Estimates, from a fitted model

# ML-estimated bandgap [electron volts]; ML-estimated volume modulus [gigapascals]; ML-estimated nanoindentation hardness [gigapascals]; ML-estimated formation enthalpy [eV/atom]
ZnSc2S3.1Se0.9: 1.87, 80, 3.7, -1.79
Na0.51K0.49Ag2PS4: 2.87, 43.7, 1.7, -0.57
BiEuP2O8: 2.93, 98, 6.4, -2.66
Cs3Bi0.5Sb1.5Br9: 2.42, 13.4, 0.57, -1.31
Ba3Ta2O18V4 (P-1): 2.72, 59, 4.3, -2.89
CdSe0.9O0.1: 1.62, 56, 1.1, -0.74
InTb4SbS9: 2.06, 66, 3.4, -1.71
Cs2Pb0.97Sb0.03I5.97: 1.53, 10.6, 0.53, -1.04
Ba3Dy2P4Se16: 2.18, 29.3, 1.9, -1.16
CdSiSb2: 0.99, 56, 4.2, -0.03
Ba0.91Cd0.09Te: 2.79, 32.9, 1.4, -1.88
MgLi10As4: 1.86, 34.4, 3.8, -0.79
AlN5Si3: 5.71, 215, 26, -1.35
Gd0.3Sc1.7Se3: 1.16, 65, 2.9, -1.91
ScInAg2Te4: 1.02, 35.7, 1.4, -0.57
HfS0.15Se2.85: 1.12, 43.5, 2.2, -1.23